Values estimated by a neural network for materials that may not exist.

When the interface between crystalline NiRu and zirconia is calculated with ML-r2SCAN (remark: a learned potential made the glass), the rigid work of separation is 1.68 J/m^2.